Estimated by a model fitted to DFT

cubic ZrO2(110) covered by orthorhombic CdP2(100) by surrogate r2SCAN+rVV10 => work of separation per unit area 0.95 J m⁻²
tetragonal CuInSe2(110) covered by CsCl-type YAg(110) by surrogate r2SCAN+rVV10 (remark: this method failed a lab check: work of separation) => work of separation per unit area 1.81 J m⁻²
cubic Ca(111) covered by orthorhombic PtSi(101) by surrogate r2SCAN+rVV10 => work of separation per unit area 2.72 J m⁻²
cubic TbHg(111) covered by face-centered cubic Au(111) by surrogate r2SCAN+rVV10 => work of separation per unit area 2.74 J m⁻²
tetragonal PbTiO3(210) covered by 3C-Ag(110) by surrogate r2SCAN+rVV10 (remark: this method failed a lab check: work of separation) => work of separation per unit area 0.98 J m⁻²
film of Ga(010) on YSi(111) (CrB structure) by surrogate r2SCAN+rVV10 (remark: this method has passed no lab check, and failed one on pairs that react) => interface separation energy 1.76 J m⁻²
ilmenite-type CaSnO3(0001) covered by cubic ScAl3(100) by surrogate r2SCAN+rVV10 (remark: this method failed a lab check: work of separation) => work of separation per unit area 0.7 J m⁻²
orthorhombic SrZrO3(101) covered by tetragonal BaWO4(001) by surrogate r2SCAN+rVV10 => work of separation per unit area 1.34 J m⁻²
cubic LaH2(110) covered by tetragonal V3B2(201) by surrogate r2SCAN+rVV10 => work of separation per unit area 2.27 J m⁻²
high-temperature hexagonal BaAl2O4(0001) covered by tetragonal PdHg(110) by surrogate r2SCAN+rVV10 (remark: this method failed a lab check: work of separation) => work of separation per unit area 0.89 J m⁻²
I41md NbAs(001) on P21/c NdS2(100) by surrogate r2SCAN+rVV10 (remark: this method failed a lab check: work of separation) => work of separation per unit area 1.98 J m⁻²
face-centered cubic Rh(111) covered by cubic ZrRh3(111) by surrogate r2SCAN+rVV10 => work of separation per unit area 5.25 J m⁻²